These calculated values have been blurred a little, so none is exact.

Checked the approximate HSE transition level above valence band (0/-1) for N on C's site next to S on C's site in 4H-SiC (P63mc) (remark: at or just beyond a band edge in HSE06) and got 3.28 eV.
For the transition level above valence band (+1/0) for a nearest-neighbor H(i)–N(P) pair in GaP, the approximate HSE value is 1.71 eV.
For Ca on Zr's site next to Ca on Zr's site in monoclinic ZrO2 (P21/c) (remark: the host may rearrange around Ca_Zr–Ca_Zr(-2)), the transition level above valence band (-2/-4) at the approximate r²SCAN level of theory is about 1.21 eV.
In this work, the transition level above valence band (+2/0) for a nearest-neighbor Zr(La)–Si(La) pair in hexagonal La2O3 (P-3m1) (remark: the host may rearrange around Si_La–Zr_La(0)) at the approximate HSE level is 4.43 eV.
According to approximate r²SCAN, the transition level above valence band (-2/-4) for a nearest-neighbor H(i)–P(Si) pair in sinoite (N2OSi2) (remark: some electrons of P_Si–H_i(-4) may be the host's own; P_Si–H_i(-4) may not be converged; the host may rearrange around P_Si–H_i(-4)) equals 6.2 eV.
For the transition level above valence band (0/-1) for a nearest-neighbor H(i)–N(P) pair in GaP, the approximate r²SCAN value is about 1.13 eV.
For a nearest-neighbor Sc(Mg)–B(Mg) pair in MgO, the transition level above valence band (+2/+1) expected from approximate PBE0 is 5.85 eV.
